Neural-network predictions for real and hypothetical materials (not calculations):

With ML-r²SCAN with HSE06's shift, we obtain for glassy S-Si-Se-Te (41 at.% Si, 8 at.% Se and 7 at.% Te, balance S) (remark: a learned potential made the glass; this method failed a lab check) a predicted optical gap E_opt from Tauc extrapolation of 2.44 eV.
Calculations on glassy Se-Sn-Ga-Ag (21 at.% Sn, 9 at.% Ga and 8 at.% Ag, balance Se) with ML-r²SCAN with HSE06's shift (remark: a learned potential made the glass; this method failed a lab check) yield a predicted optical gap E_opt from Tauc extrapolation of 0.88 eV.
Calculations on glassy (Hf0.75Ti0.25)O2 with ML-r²SCAN with HSE06's shift (remark: a learned potential made the glass; this method failed a lab check) yield a predicted optical gap E_opt from Tauc extrapolation of 4.30 eV.
Calculations on glassy silicon lutetium yttrium oxide (Si0.59Lu0.22Y0.19O1.795) with ML-r²SCAN with HSE06's shift (remark: a learned potential made the glass; this method failed a lab check) yield a predicted optical gap E_opt from Tauc extrapolation of 6.35 eV.
Calculations on glassy indium gallium tungsten oxide (In0.61Ga0.22W0.17O1.755) with ML-r²SCAN with HSE06's shift (remark: a learned potential made the glass; this method failed a lab check) yield a predicted optical gap E_opt from Tauc extrapolation of 3.31 eV.
With ML-r²SCAN with HSE06's shift, we obtain for amorphous B12As3Te53S32 (remark: a learned potential made the glass; this method failed a lab check) a predicted optical gap E_opt from Tauc extrapolation of 0.76 eV.
Calculations on glassy silicon germanium boron oxide (Si0.71Ge0.16B0.13O1.935) with ML-r²SCAN with HSE06's shift (remark: a learned potential made the glass; this method failed a lab check) yield a predicted optical gap E_opt from Tauc extrapolation of 6.43 eV.
With ML-r²SCAN with HSE06's shift, we obtain for glassy silicon boron magnesium oxide (Si0.53B0.28Mg0.19O1.67) (remark: a learned potential made the glass; this method failed a lab check) a predicted optical gap E_opt from Tauc extrapolation of 6.96 eV.
With ML-r²SCAN with HSE06's shift, we obtain for glassy scandium silicon niobium germanium oxide (Sc0.42Si0.25Nb0.23Ge0.1O1.905) (remark: a learned potential made the glass; this method failed a lab check) a predicted optical gap E_opt from Tauc extrapolation of 4.70 eV.
Calculations on melt-quenched amorphous SiO2–La2O3 (67.5 mol% SiO2, 32.5 mol% La2O3) with ML-r²SCAN with HSE06's shift (remark: a learned potential made the glass; this method failed a lab check) yield a predicted optical gap E_opt from Tauc extrapolation of 6.26 eV.
With ML-r²SCAN with HSE06's shift, we obtain for amorphous Sb45Si11In9Se35 (remark: a learned potential made the glass; this method failed a lab check) a predicted optical gap E_opt from Tauc extrapolation of 0.46 eV.
Calculations on glassy Y-Si-O (cation ratio Y:Si = 85:15) with ML-r²SCAN with HSE06's shift (remark: a learned potential made the glass; this method failed a lab check) yield a predicted optical gap E_opt from Tauc extrapolation of 5.48 eV.